Calculated results with some random noise added

formula, case, method, remark, result
monoclinic hafnium dioxide, complex formed by an interstitial nitrogen atom and hafnium-site niobium (N_i–Nb_Hf), approximate HSE06, Nb_Hf–N_i(-3) can rearrange into a lower defect; Nb_Hf–N_i can rearrange into a lower defect, ε(3−/4−) − E_v 4.78 eV
4H-carborundum, complex formed by an interstitial fluorine atom and silicon-site beryllium (F_i–Be_Si), approximate HSE06, Be_Si–F_i can rearrange into a lower defect, pairing energy (> 0 is attractive) for E_F at the CBM -0.96 eV